{"formula": "ordered Sr0.25Ca0.75SnO3", "sg": "Pm, No. 6", "xc": "ML-r2SCAN", "hole effective mass mh* [m₀]": 3.3}
{"formula": "Zn2SiO4 (zinc orthosilicate)", "sg": "Pnma, No. 62", "case": "Cl-on-O substitution", "xc": "ML-HSE06", "remark": "further charges may be stable", "ε(+1/0) − Ev [eV]": 4.62}